Machine-learning estimates, not calculations

## beta-gallia (C2/m), B-Sn pair (B$_{\mathrm{Ga}}$–Sn$_{\mathrm{Ga}}$)
ML-estimated HSE06 results
remark: shallow levels aren't counted
(2+/1+) double donor level above the valence band: 0.24 eV